Task: estimate the ML-HSE06+SOC result for the AlP/Ge0.6875Si0.3125 interface on GaAs(110) (remark: this method failed a lab check).
Answer: hole barrier from the first layer into the second -1.35 eV

Task: estimate the ML-HSE06+SOC result for InAs0.1875P0.8125/InAs0.8125Sb0.1875 on InAs0.125P0.875(001) (remark: this method failed a lab check).
Answer: hole barrier from the first layer into the second -0.71 eV